Crystal, Theory, Remark, Barrier height Φ_Bn [eV]
monolayer GaS/AuIn2 (111), ML-r2SCAN+rVV10 with HSE06 band edges, this method failed a lab check, 0.6
monolayer α-In2Se3 (tetrahedral In down)/Nb (110), ML-r2SCAN+rVV10 with HSE06 band edges, this method failed a lab check, 0.5
monolayer PtS2/Au (110), ML-r2SCAN+rVV10 with HSE06 band edges, this method failed a lab check, 0.8
monolayer SnSe2/AuAl2 (111), ML-r2SCAN+rVV10 with HSE06 band edges, this method failed a lab check, 0.1
monolayer GaSe on Au(110), ML-r2SCAN+rVV10 with HSE06 band edges, this method failed a lab check, 0.8
monolayer SnSe2 on NbSe2, ML-r2SCAN+rVV10 with HSE06 band edges, this method failed a lab check, 0.6
monolayer α-In2Se3 (octahedral In down) on Ir(111), ML-r2SCAN+rVV10 with HSE06 band edges, this method failed a lab check, -0.3
monolayer PdSe2/Pd (110), ML-r2SCAN+rVV10 with HSE06 band edges, this method failed a lab check, 1.1
monolayer MoSSe (S side down)/Zr (0001), ML-r2SCAN+rVV10 with HSE06 band edges, this method failed a lab check, 0.7
monolayer MoTe2/Cu3Au (111), ML-r2SCAN+rVV10 with HSE06 band edges, this method failed a lab check, 0.5
monolayer BiOCl/Bi (0001), ML-r2SCAN+rVV10 with HSE06 band edges, this method failed a lab check, -0.2
monolayer PdS2 on Mo(111), ML-r2SCAN+rVV10 with HSE06 band edges, this method failed a lab check, 1.3